Estimates for ideal, clean interfaces

Task: estimate the surrogate r²SCAN+rVV10 result for hexagonal Pm (0001)/cubic FeSi (100) (remark: this method failed a lab check: work of separation).
Answer: work of separation (WoS) 3.51 J/m^2

Q: What does surrogate r²SCAN+rVV10 give for monoclinic NbSb₂ (101̄)/hexagonal ZrNi₃ (0001)?
A: The work of separation (WoS) is 2.37 J/m^2.

Task: estimate the surrogate r²SCAN+rVV10 result for orthorhombic HfSi₂ (010)/tetragonal Gd₂BiO₂ (103).
Answer: work of separation (WoS) 2.1 J/m^2

Q: What does surrogate r²SCAN+rVV10 give for cubic ScAl₃ (111)/tetragonal NbAs (001)?
A: The work of separation (WoS) is 3.65 J/m^2.

Q: What does surrogate r²SCAN+rVV10 give for the Sr (001)/berlinite-structured GaPO₄ (011̄2) interface (remark: this method failed a lab check: a work of adhesion's change between two substrates)?
A: The interfacial cleavage energy is 2.19 J/m^2.

Q: What does surrogate r²SCAN+rVV10 give for tetragonal Mo₃B₂ (201)/orthorhombic LaYO₃ (001) (remark: this method failed a lab check: work of separation)?
A: The work of separation (WoS) is 2.29 J/m^2.

Task: estimate the surrogate r²SCAN+rVV10 result for the Tl (0001)/ruthenium diboride-structured RuB₂ (210) interface (remark: this method has passed no lab check, and failed one on pairs that react).
Answer: interfacial cleavage energy 1.56 J/m^2

Task: estimate the surrogate r²SCAN+rVV10 result for cubic V₃Si (110)/cubic TiIr₃ (110).
Answer: work of separation (WoS) 7.08 J/m^2

Q: What does surrogate r²SCAN+rVV10 give for tetragonal Gd₂BiO₂ (103)/hexagonal Mg (101̄0)?
A: The work of separation (WoS) is 1.14 J/m^2.

Task: estimate the surrogate r²SCAN+rVV10 result for cubic V₃Sn (100)/cubic ScAl₃ (100).
Answer: work of separation (WoS) 3.29 J/m^2

Q: What does surrogate r²SCAN+rVV10 give for tetragonal YB₄ (001)/cubic CoGa (110)?
A: The work of separation (WoS) is 2.61 J/m^2.

Task: estimate the surrogate r²SCAN+rVV10 result for tetragonal Ta₂Si (101)/cubic TaC (100).
Answer: work of separation (WoS) 3.4 J/m^2

Q: What does surrogate r²SCAN+rVV10 give for orthorhombic CaAg (010)/tetragonal MoO₂ (001)?
A: The work of separation (WoS) is 2 J/m^2.

Task: estimate the surrogate r²SCAN+rVV10 result for tetragonal TaNi₂ (001)/W (100) [Im3̄m].
Answer: work of separation (WoS) 6.09 J/m^2

Task: estimate the surrogate r²SCAN+rVV10 result for cubic LuS (100)/cubic SrPd₂ (100).
Answer: work of separation (WoS) 2.07 J/m^2

Q: What does surrogate r²SCAN+rVV10 give for cubic CoAl (110)/tetragonal W₅Si₃ (110)?
A: The work of separation (WoS) is 4.18 J/m^2.

Q: What does surrogate r²SCAN+rVV10 give for orthorhombic NiB (010)/rhombohedral LiNbO₃ (112̄0) (remark: this method failed a lab check: work of separation)?
A: The work of separation (WoS) is 0.97 J/m^2.

Q: What does surrogate r²SCAN+rVV10 give for cubic Cs (111)/cubic YAg (111)?
A: The work of separation (WoS) is 0.82 J/m^2.

Q: What does surrogate r²SCAN+rVV10 give for P63/mmc NiAs(10-10) on Pnna BiTaO4(010) (remark: this method failed a lab check: work of separation)?
A: The work of separation (WoS) is 0.38 J/m^2.

Task: estimate the surrogate r²SCAN+rVV10 result for tetragonal Ni₂B (110)/cubic V₃Sb (100).
Answer: work of separation (WoS) 4.36 J/m^2

Task: estimate the surrogate r²SCAN+rVV10 result for hexagonal Y₅Ge₃ (0001)/cubic VN (100).
Answer: work of separation (WoS) 1.74 J/m^2

Q: What does surrogate r²SCAN+rVV10 give for rhombohedral KSmS₂ (101̄4)/tetragonal SrS₂ (001)?
A: The work of separation (WoS) is 0.5 J/m^2.

Task: estimate the surrogate r²SCAN+rVV10 result for cubic FeNi₃ (110)/hexagonal NiAs (101̄0).
Answer: work of separation (WoS) 3.5 J/m^2

Task: estimate the surrogate r²SCAN+rVV10 result for cubic V₃Sn (100)/rhombohedral Pt₂Te₃ (0001).
Answer: work of separation (WoS) 1.88 J/m^2